These calculated values have been blurred a little, so none is exact

[approximate HSE06] Hf0.5Zr0.5O2 in hafnia's polar orthorhombic form, with Hf and Zr in alternate (001) planes, 1NN complex of a single Sc atom replacing Hf with Ti at a site normally held by Hf: -2/-3 ionization level above the VBM = 5.25 eV
[approximate HSE06] monoclinic HfO2, Sc_Hf substitution paired with an Y_Hf substitution (remark: the host may rearrange around Sc_Hf–Y_Hf(+2); the host may rearrange around Sc_Hf–Y_Hf(+1)): transition level above valence band (+2/+1) = -0.11 eV
[approximate HSE06] wurtzite GaN (space group P63mc), Li_Ga-Mn_Ga pair: thermodynamic charge transition level (-2/-3) from the valence band = 3.13 eV
[approximate HSE06] α-Al2O3 (space group R-3c), N on the O sublattice with substitutional F on the O site as its nearest neighbour (remark: F_O–N_O(+4) may not be converged; the host may rearrange around F_O–N_O(+4)): +4/+3 level, VBM-referenced = 0.94 eV